C6H8F5NTe (P-1) was studied in ML-r2SCAN+rVV10, where its density of states effective mass of holes equals 6.8 m₀. Lu2ZrCrSnO9 (P-1) was studied in ML-r2SCAN shifted to the HSE06 gap, where its real refractive index (589 nm) equals 2.26. Sr6TeCu2 (Pm) was studied in ML-DFT (r2SCAN), where its vF,rms equals 2.38 ×10⁵ m/s. Within ML-DFT (r2SCAN), FeMnWB glass (atomic ratio Fe:Mn:W:B = 54:24:11:11) (remark: a learned potential made the glass) is found to have an average nearest-neighbor bond length of 2.590 angstrom. Within ML-DFT (r2SCAN), the (001) surface of Ca2P2O7(O2) (C2/c) (from the bulk band edges) is found to have an EA of 4.60 eV. Within ML-hybrid DFT (HSE06), a lithium interstitial (Li_i) in SrSe (Fm-3m) (remark: further charges may be stable) is found to have a (+1/0) level's depth below the conduction band minimum of 0.03 eV. Within ML-DFT (r2SCAN), Y6NiTe2S3 (C2/m) is found to have a solar energy absorption of an opaque layer of 56.9 %. Within ML-r2SCAN+rVV10, V4Te3 (R-3m) is found to have an equivalent Debye temperature for the first phonon frequency moment of 324 K.